Estimated by a model fitted to DFT

We ran estimated HSE06 on the Ga interstitial paired with an interstitial F atom at nearest-neighbour distance in hexagonal GaN and found that its binding energy for F_i(-1) + Ga_i(+1) → F_i–Ga_i(0) is 1.11 eV.
We ran ML-HSE06 on the nearest-neighbour configuration of the Ag_Hf substitutional defect and one F atom in place of a host O atom in monoclinic HfO2 (P21/c) (remark: shallow levels aren't counted) and found that its thermodynamic charge transition level (+1/0) from the valence band is 0.61 eV.
When a complex of substitutional Ca on the Sn sublattice and a Ga atom occupying a Sn site in rutile SnO2 is calculated with ML-predicted HSE06, the neutral-state association energy is 1.13 eV.
When an interstitial Li atom next to interstitial Cu in zinc-blende GaSb is calculated with surrogate HSE06, the complex binding energy with E_F at the conduction band's bottom is 0.09 eV.
We ran estimated r2SCAN on Si substituting N and migrating via a N vacancy carrying total charge +2 in AlN (P63mc) (wurtzite) and found that its migration enthalpy is 3.83 eV.
We ran ML-estimated HSE06 on Te on the C site beside As substituting for Si in 4H-SiC and found that its energy gain upon As_Si(+1) + Te_C(0) → As_Si–Te_C(+1) is 0.44 eV.
When the Mo_Al substitutional defect directly beside the Na_i defect in α-Al2O3 is calculated with ML-HSE06, the pair binding energy (Mo_Al(-2) + Na_i(-1) → Mo_Al–Na_i(-3)) is 1.44 eV.
We ran ML-estimated HSE06 on a nearest-neighbor pair of rhenium on the boron site and silver on the boron site in cubic BAs (F-43m) and found that its stabilization energy of the pair in Ag_B(-1) + Re_B(0) → Ag_B–Re_B(-1) is 0.96 eV.